Surrogate-model predictions for materials that may not exist (not calculations).

Formula	Symmetry	Case	Functional	Remark	Result
CuCo₄Ga₄Al₁₂La₅	Pmm2	-	ML-r2SCAN meta-GGA	-	resistivity ρ at 300 K 60 μΩ·cm
Ni₂Co	Pa3̄	-	ML-r2SCAN meta-GGA	-	shear modulus 98 GPa
Ag₂₂Cu₉In₃AlCa₅	P4̄2m	-	ML-r2SCAN meta-GGA	-	formation energy from the elements -0.09 eV atom⁻¹
amorphous Hf64Mg28Al8 oxide	-	-	ML-r2SCAN with HSE06's shift	a learned potential made the glass; this method failed a lab check	predicted optical band gap Eg from the Tauc plot 5.61 eV
Sr12HfIn2Cu2Rh6	P-4	-	ML-r2SCAN meta-GGA	-	predicted band-gap energy 0.00 eV
In₀.₁₈₇₅Al₀.₀₆₂₅Ga₀.₇₅As/AlAsP (P fraction 0.5) heterostructure grown on GaAs(001)	-	-	ML-HSE06 + SOC	this method failed a lab check	band offset VBM(In₀.₁₈₇₅Al₀.₀₆₂₅Ga₀.₇₅As) − VBM(AlAs₀.₅P₀.₅) 0.79 eV
nickel ditelluride	Pa3̄	vacancy-mediated Te self-diffusion, path: the easiest	ML-r2SCAN on a learned potential's paths	-	migration barrier Em 1.29 eV
non-crystalline P₂₀.₉Si₉O₇₀.₁	-	-	ML-r2SCAN meta-GGA	a learned potential made the glass	dielectric constant κ (static) 4.65
GaRbTe₂	C2/m	(203̄) surface plane, from the bulk band edges	ML-r2SCAN+rVV10	-	ionization potential 4.65 eV
Au₄MoInMg₄	Cm	-	ML-r2SCAN meta-GGA	-	shear modulus 34.1 GPa
MgSrGeO₄	P2₁2₁2₁	-	ML-r2SCAN meta-GGA	without LO-TO splitting	highest Γ-point phonon frequency 828 cm^-1
WSnCu₆Se₈	F4̄3m	Al dopant on a Sn site, under the most favorable growth conditions for the defect	ML-r2SCAN with HSE06 band edges	further charges may be stable	defect formation energy E^f for a mid-gap Fermi level -0.10 eV
ordered Ba₂NdBr₀.₂₅Cl₀.₇₅O₃	P4/nmm	at T = 300 K	ML-r2SCAN meta-GGA	-	lattice thermal conductivity without isotope scattering 1.36 W/m-K
Hf2TeS6	C2/m	interstitial H, in the growth that favours it most	ML-r2SCAN+rVV10 with HSE06 band edges	further charges may be stable	defect formation energy E^f for a mid-gap Fermi level 0.88 eV
Ti2GaFeNi7	R-3m	-	ML-r2SCAN meta-GGA	-	bulk modulus B0 194 GPa
CaZn3O4	Pmn21	-	ML-r2SCAN, without spin-orbit coupling, over all directions	-	effective mass of electrons 0.30 mₑ
non-crystalline La₂₁.₆Lu₁₉.₂O₅₅N₄.₁	-	-	ML-r2SCAN+rVV10	a learned potential made the glass	volumetric mass density 7.51 g/cm^3
ZrRb₂Br₈	C2/m	(310) surface plane	ML-r2SCAN+rVV10	-	surface energy σ 0.16 J/m^2
MgZn15O16	Cm	Zn migration by the vacancy mechanism, charge: 3, path: the easiest	ML-r2SCAN on a learned potential's paths	-	migration barrier Em 1.07 eV
amorphous zirconium-cobalt-phosphorus (69 at.% Zr, 14 at.% Co and 17 at.% P)	-	-	ML-r2SCAN meta-GGA	a learned potential made the glass	ΔE_form -0.51 eV atom⁻¹
GaAsSb (Sb fraction 0.875)/Al₀.₇₅Ga₀.₂₅As₀.₅Sb₀.₅ heterostructure grown on InAs₀.₈₇₅P₀.₁₂₅(001)	-	-	ML-HSE06 + SOC	this method failed a lab check	band offset VBM(GaAs₀.₁₂₅Sb₀.₈₇₅) − VBM(Al₀.₇₅Ga₀.₂₅As₀.₅Sb₀.₅) 0.49 eV
stack with a mixed oxide of germanium (50%) and tungsten (50%) between amorphous SiO₂ and amorphous HfO₂	-	-	ML-r2SCAN meta-GGA	a learned potential made the glass; this method failed a lab check; the HfO2 is largely crystalline	threshold voltage shift ΔVth -0.198 V
MnSm₂N₂	I4/mmm	-	ML-r2SCAN meta-GGA	-	shear modulus 86 GPa
strontium orthosilicate	Fddd	(013) surface plane	ML-r2SCAN meta-GGA	-	ionization potential 5.23 eV
Al₄GeS₄	F4̄3m	Al self-interstitial, under the most favorable growth conditions for the defect	ML-r2SCAN+rVV10 with HSE06 band edges	further charges may be stable	defect formation energy E^f for a mid-gap Fermi level 1.60 eV
Ni₂Ga₃ in contact with In₂AsP(001)	-	-	ML-r2SCAN meta-GGA	-	interface energy per unit area 1.00 J/m^2
Ni₈Zn₂AlTi₁₆	P2/m	-	ML-r2SCAN meta-GGA	-	formation energy from the elements -0.30 eV atom⁻¹
cubic TiN(100)/tetragonal PbTiO₃(210) contact	-	-	ML-r2SCAN+rVV10 with HSE06 band edges	this method failed a lab check	n-type barrier height 0.29 eV
Cr₂Er₂C₃	C2/m	(001) surface plane	ML-r2SCAN meta-GGA	-	WF 2.89 eV
Y2Sc2In5Sn5	Pbam	-	ML-r2SCAN meta-GGA	-	predicted band-gap energy 0.00 eV
amorphous cobalt-scandium-silicon (69 at.% Co, 17 at.% Sc and 14 at.% Si)	-	-	ML-r2SCAN meta-GGA	a learned potential made the glass; the modulus is about 15% above a fully relaxed glass's	elastic modulus 135 GPa
lithium tetrafluoroaurate	C2/c	Te dopant on a F site	ML-r2SCAN with HSE06 band edges	further charges may be stable	trap level Et − Ev (0/-1) 3.41 eV